Learned estimates of DFT results (not first-principles results):

RhSi(111)/hexagonal BN(0001) junction by ML-r2SCAN+rVV10 (remark: this method failed a lab check) => work of interfacial separation 0.49 J/m2
film of Ni(001) on orthorhombic perovskite-structured YAlO3(100) by ML-r2SCAN+rVV10 (remark: this method failed a lab check) => work of separation (WoS) 1.74 J/m2
amorphous Li0.84Zr0.16Ox by ML-r²SCAN (remark: a learned potential made the glass) => static dielectric constant ε0 11.3
BiScTe3 in R3m, No. 160, lead-for-bismuth substitution (PbBi) by ML-HSE06 (remark: further charges may be stable) => (−/0) level relative to the valence band maximum 0.00 eV
amorphous Sb95Ta5 oxide by ML-r²SCAN (remark: a learned potential made the glass) => formation energy per atom -1.81 eV/atom
HoK2O8P2Rb (0001) surface in P-3m1, No. 164, from the bulk band edges by ML-r²SCAN (remark: 4f levels left out) => VBM depth below vacuum 5.69 eV
Sr3Ga3N5 in C2/c by ML-r²SCAN => high-frequency dielectric constant 5.56
NbP(001)/Sb2TeSe2(0001) interface by ML-r2SCAN+rVV10 with HSE06 band edges (remark: this method failed a lab check) => Schottky barrier height for electrons -0.09 eV
KLiO in P4/nmm, No. 129 by ML-r²SCAN => incompressibility 45.4 GPa
MgSiP2O8 in C2/m by ML-HSE06 => high-frequency dielectric constant 2.68
AuBaGe4In2Ir3 in R-3, No. 148 by ML-r²SCAN => shear modulus 39.8 GPa
AsInMg2N4 in Pmn21, No. 31 by ML-r²SCAN => high-frequency dielectric constant 4.94
C2H6ONCl (20-1) surface in P21/m, No. 11 by ML-r²SCAN => VBM depth below vacuum 6.60 eV
CoSeZr3 (0001) surface in R-3c, No. 167 by ML-r²SCAN => surface energy γ 1.17 J/m2
amorphous Te0.43Sb0.22S0.22Se0.13 by ML-r²SCAN (remark: a learned potential made the glass) => static dielectric constant ε0 30.8
Cu11O24Y6 in P2, No. 3 by ML-GW (G0W0 from r2SCAN) => predicted band gap 0.72 eV
CoFeO2 in I213, No. 199 by ML-r2SCAN+U => incompressibility 129 GPa
Ca2Al2Hf2O9 in Pbcn, La on Ca's site, in the growth that favours it most by ML-r2SCAN with HSE06 band edges (remark: further charges may be stable) => formation energy with the Fermi level at midgap -1.00 eV
LaNiIrSbBi in P4/nmm by ML-r²SCAN => free-carrier plasma frequency 3.37 eV
amorphous Si0.59Ta0.41O2.21 by ML-r2SCAN with HSE06's shift (remark: a learned potential made the glass; this method failed a lab check) => predicted optical band gap Eg from the Tauc plot 5.19 eV
Bi2MoO6(100) with a Sr3BiN(110) overlayer by ML-r2SCAN+rVV10 with HSE06 band edges => valence band offset Ev(film) − Ev(substrate) 2.95 eV
Sc0.7Ta0.3O1.8/Ge interface by ML-r2SCAN with hybrid band edges (remark: a learned potential made the glass; this method failed a lab check) => conduction band offset Ec(insulator) − Ec(semiconductor) 2.37 eV
Rh2Si on InGaP2(001) by ML-r²SCAN => interfacial energy γ 0.75 J/m2
Au2Mn2Pd3Pt in I-4m2, No. 119, neutral manganese vacancy defect (VMn), Mn-rich by ML-r²SCAN => formation energy 2.24 eV
single-layer antimonene contacted by Ni(110) by ML-r2SCAN+rVV10 => energy per unit area to separate the interface into unrelaxed slabs 3.06 J/m2
CrO6Te in P21, No. 4 by ML-HSE06 => predicted band gap 3.15 eV
FeHo2MnO6 in P-3m1, No. 164 by ML-r2SCAN+U => electron effective mass m* 1.83 m_0
CoN3O3Zn3 (10-10) surface in P63/m, No. 176, from the bulk band edges by ML-r²SCAN => VBM depth below vacuum 5.38 eV
K3OSb (130) surface in Cm, No. 8 by ML-r2SCAN+rVV10 => VBM depth below vacuum 2.16 eV
CaO3Zn2 in Immm, No. 71, chlorine-for-oxygen substitution (ClO) by ML-HSE06 (remark: further charges may be stable) => (0/+) level relative to the valence band maximum 3.16 eV
Ag2GeSeTe2 (100) surface in Cmc21, No. 36 by ML-r²SCAN => VBM depth below vacuum 5.14 eV
F32Hg7MnRb16 in P4/mmm, No. 123 by ML-r2SCAN0 => predicted band gap 3.56 eV